compound	functional	unrelaxed work of separation [J/m²]
monolayer MoSSe (Se side down)/TiTe₂	ML-r2SCAN+rVV10	0.28